# ML estimates for known or invented materials (not simulated directly)

Calculations on KCaNb2O6F (space group No. 74) with ML-HSEsol yield a formation energy of -3.01 eV/atom.